Machine-learning estimates for known or invented materials:

Within ML-DFT (r2SCAN), MgNi2H3 [Cmce] is found to have an enthalpy of formation of -0.2 eV atom⁻¹.
Within ML-HSE06 with spin–orbit coupling, Ga₀.₆₈₇₅In₀.₃₁₂₅As/AlP₀.₇₅As₀.₂₅ on GaAs(110) (remark: this method failed a lab check) is found to have a band offset VBM(first layer) − VBM(second layer) of 1.0 eV.
Within an ML model of a learned potential, amorphous Ge28Ga10Si7Se36S19 is found to have a ρ of 4.0 g/cc.
amorphous Zr-W-Mo-P (23 at.% W, 7 at.% Mo and 5 at.% P, balance Zr) was studied in ML-DFT (r2SCAN) (remark: a learned potential made the glass; the modulus is about 15% above a fully relaxed glass's), where its elastic modulus (E) equals 92 GPa.